Machine-learning estimates for known or invented materials (not calculations)

Calculations on tetragonal SnNi2Y2 in P4/mbm with ML-DFT (r2SCAN) yield a mean linear thermal expansion at 300 K of 13.3 ppm/K.